formula, space group, case, functional, result
Be4SrSn5O15, P4/mmm, "neutral vacant oxygen site, in the oxygen-rich limit", ML-r²SCAN, formation energy 4.39 eV
GdSnTaO6, P21/c, -, "ML-r2SCAN, quasi-harmonic to first order", direction-averaged linear expansion coefficient αL(300 K) computed with the r2SCAN functional 5.3 ppm/°C
Nb2CS2 contact to single-layer WSSe (S side down), -, -, ML-r2SCAN+rVV10, unrelaxed work of separation W_sep 0.34 J/m²
Li2SiSeS2, Imm2, "neutral vacant lithium site, in the lithium-rich limit", ML-r2SCAN+rVV10, formation energy 3.52 eV